Ge₅H₃CdN₅O₂ (space group P2₁/c, #14) was studied in ML-r2SCAN+rVV10, where its estimated direct gap Eg^dir equals 2.7 eV.
Within ML-r2SCAN, BiGa₂S₄ (space group P4/nnc, #126) is found to have a modulus of hydrostatic compression of 21 GPa.
Within ML-r2SCAN, Mg₂Pd₃Zn (space group P4/mmm, #123) is found to have an interband part of Im ε(ω) at a photon energy of 1.25 eV of 14.
amorphous Al₂O₃-HfO₂-SiO₂ (38.8 mol% SiO₂ and 21.2 mol% Al₂O₃, balance HfO₂) was studied in ML-r2SCAN with HSE06's shift (remark: a learned potential made the glass; this method failed a lab check), where its n(633 nm) equals 1.75.